Surrogate-model predictions

Pm-3m PrCd (100)/I4_1/amd WB (001) stack by estimated r²SCAN+rVV10 → work of separation (WoS) 3.1 J m-2
TiN (001)/corundum-type In2O3 (11−20) interface by estimated r²SCAN+rVV10 (remark: this method failed a lab check: a work of adhesion's change between two substrates) → interfacial cleavage energy 1.92 J m-2
P-6m2 TaN (10-10)/P-4m2 AlInP2 (001) [zincblende (100)] stack by estimated r²SCAN+rVV10 (remark: this method failed a lab check: work of separation) → work of separation (WoS) 0.68 J m-2
P4/mbm YB4 (001)/P6_3/mmc Cr2AlC (0001) stack by estimated r²SCAN+rVV10 → work of separation (WoS) 4.25 J m-2
Pm-3n V3Sn(110) on Pnma Ca2SiO4(100) by estimated r²SCAN+rVV10 (remark: this method failed a lab check: work of separation) → work of separation (WoS) 1.91 J m-2
P4_2/mnm V8N (100)/R-3m Bi4Se3 (0001) stack by estimated r²SCAN+rVV10 → work of separation (WoS) 3.06 J m-2
P-3m1 Ta2C (0001)/R-3m Pt2Te3 (0001) stack by estimated r²SCAN+rVV10 → work of separation (WoS) 2.17 J m-2
Fm-3m Pd(111) on R-3m RbLuSe2(10-14) by estimated r²SCAN+rVV10 (remark: this method failed a lab check: work of separation) → work of separation (WoS) 1.38 J m-2
Fm-3m ZrN(100) on I-42m Cu2HgGeS4(110) by estimated r²SCAN+rVV10 (remark: this method failed a lab check: work of separation) → work of separation (WoS) 1.47 J m-2
I4/mmm In(110) on P-421m AgYTe2(001) by estimated r²SCAN+rVV10 (remark: this method failed a lab check: work of separation) → work of separation (WoS) 0.5 J m-2
I4/m Ti5Te4 (110)/Immm Rb2PtS2 (001) stack by estimated r²SCAN+rVV10 (remark: this method failed a lab check: work of separation) → work of separation (WoS) 0.36 J m-2
Aem2 Ta3S2 (010)/Fm-3m Xe (111) stack by estimated r²SCAN+rVV10 (remark: this method failed a lab check: work of separation) → work of separation (WoS) 0.17 J m-2
Immm Ti3B4 (001)/Pnma Co2Si (100) stack by estimated r²SCAN+rVV10 → work of separation (WoS) 5.58 J m-2
P63/mmc Mg(0001) on Pbam Ru5Si3(010) by estimated r²SCAN+rVV10 → work of separation (WoS) 2.82 J m-2
P-6m2 ZrTe (10-10)/Cmme Pb2OClF (111) stack by estimated r²SCAN+rVV10 (remark: this method failed a lab check: work of separation) → work of separation (WoS) 0.29 J m-2
Cmcm ZrTe5 (021)/P6/mmm YSi2 (10-11) stack by estimated r²SCAN+rVV10 → work of separation (WoS) 0.8 J m-2
P6_3/mcm Y5Ge3 (10-10)/P6_3mc KSnAs (10-10) stack by estimated r²SCAN+rVV10 (remark: this method failed a lab check: work of separation) → work of separation (WoS) 1.65 J m-2
Fd-3m LaPt2 (110)/P6_3/mmc Mg (0001) stack by estimated r²SCAN+rVV10 → work of separation (WoS) 2.45 J m-2
Cu3Au (111)/quartz-type SiO2 (0001) interface by estimated r²SCAN+rVV10 (remark: this method failed a lab check: a work of adhesion's change between two substrates) → interfacial cleavage energy 0.45 J m-2
I4_1/amd YSi2 (103)/P6_3/mmc VP (10-10) stack by estimated r²SCAN+rVV10 → work of separation (WoS) 1.74 J m-2
Al (001)/LiGaO2 (010) interface by estimated r²SCAN+rVV10 (remark: this method failed a lab check: a work of adhesion's change between two substrates) → interfacial cleavage energy 1.74 J m-2
Fm-3m ZrN (100)/Cmcm NiB (010) stack by estimated r²SCAN+rVV10 → work of separation (WoS) 2.32 J m-2
Pm-3m HoTl(110) on P4/mmm PdHg(110) by estimated r²SCAN+rVV10 → work of separation (WoS) 2.19 J m-2
I-42d CuInS2 (110)/R-3m Sr2NBr (10-14) stack by estimated r²SCAN+rVV10 → work of separation (WoS) 0.81 J m-2
P6_3/mmc Ru2B3 (10-11)/I4/mmm HfH2 (101) stack by estimated r²SCAN+rVV10 → work of separation (WoS) 3.66 J m-2
Pm-3m FeNi3 (110)/I4/mmm NbPd3 (112) stack by estimated r²SCAN+rVV10 → work of separation (WoS) 4.26 J m-2
P4_2/mnm Bi2MgO6 (100)/P2_1 HfZrO4 (001) [ferroelectric hafnia (100)] stack by estimated r²SCAN+rVV10 → work of separation (WoS) 1.83 J m-2
P6_3/mmc Ru (10-10)/Cmc2_1 MoP2 (010) stack by estimated r²SCAN+rVV10 → work of separation (WoS) 3.68 J m-2
Pnnm CuSe2(101) on Fm-3m ScN(100) by estimated r²SCAN+rVV10 (remark: this method failed a lab check: work of separation) → work of separation (WoS) 0.81 J m-2
P-6m2 GaSe(0001) on P4/nmm BaHI(001) by estimated r²SCAN+rVV10 → work of separation (WoS) 0.17 J m-2
P-3m1 CaI2 (0001)/I-42d AgAlTe2 (101) stack by estimated r²SCAN+rVV10 → work of separation (WoS) 0.17 J m-2
Fm-3m NaCl (110)/Pm-3m Ca3SnO (110) stack by estimated r²SCAN+rVV10 → work of separation (WoS) 0.65 J m-2